Surrogate-model predictions

Calculations on tetragonal AlTiNbO₆ (I4) with ML-HSE06 yield a high-frequency relative permittivity of 4.2.